Output of a DFT surrogate for known or invented materials (not calculations)

[ML-r2SCAN] ScLiGe2O6 (C2/c), neutral vacant oxygen site, O-rich chemical potentials: ΔE_f = 3.56 eV
[ML-r2SCAN+D4] monoclinic Ga2MnS4: estimated electronic band gap = 1.71 eV
[ML-r2SCAN] Be9Nb8V16Sn5P10 (P21/c), (100) surface: surface energy per unit area = 1.53 J/m2
[ML-r2SCAN] Sc3RbF10 (I4mm): average electron effective mass = 3.9 m₀